Rough figures, taken from calculations and perturbed at random

baddeleyite-type HfO2, nearest-neighbor pair of Zr substituting for Hf and Ti replacing a Hf atom; approximate HSE06; transition level for +1/0 relative to the VBM 0.21 eV